Rough figures, taken from calculations and perturbed at random

[approximate DFT-HSE06] wurtzite AlN (space group P63mc), Ca on Al's site next to a vacancy of Al (remark: Ca_Al–v_Al(+1) can rearrange into a lower defect; the host may rearrange around Ca_Al–v_Al(+1); Ca_Al–v_Al can rearrange into a lower defect; v_Al can rearrange into a lower defect): binding energy (positive if they attract) (Ca_Al(0) + v_Al(+1) → Ca_Al–v_Al(+1)) = 1.91 eV
[approximate DFT-HSE06] monoclinic HfO₂, Si-Ti pair (Si_Hf–Ti_Hf) (remark: some electrons of Si_Hf–Ti_Hf(-3) may be the host's own; Si_Hf–Ti_Hf(-4) may not be converged): transition level below conduction band (-3/-4) = -0.12 eV
[approximate DFT-HSE06] wurtzite GaN (space group No. 186), Mg-Mn pair (Mg_Ga–Mn_Ga): binding energy (positive if they attract) (Mg_Ga(-1) + Mn_Ga(0) → Mg_Ga–Mn_Ga(-1)) = 0.35 eV
[approximate DFT-HSE06] m-ZrO₂, N-Ta pair (N_O–Ta_Zr): binding energy (positive if they attract) (Fermi level at the conduction band's bottom) = 0.12 eV
[approximate DFT-HSE06] 4H-SiC (space group P63mc), interstitial F next to interstitial F: binding energy (positive if they attract) (between neutral defects) = 3.85 eV
[approximate DFT-HSE06] β-Si₃N₄, vacancy-H pair (V_Si–Hᵢ) (remark: the host may rearrange around v_Si–H_i(-1)): transition level below conduction band (-1/-3) = 3.5 eV